Surrogate-model predictions for known or invented materials

## monolayer ZrS2 supported on VSe2
ML-r2SCAN+rVV10 results
unrelaxed work of separation W_sep: 0.3 J/m^2

## amorphous Si24As15Ge13Se48
ML-r2SCAN with HSE06's shift results
remark: a learned potential made the glass; this method failed a lab check
estimated Tauc band gap: 1.6 eV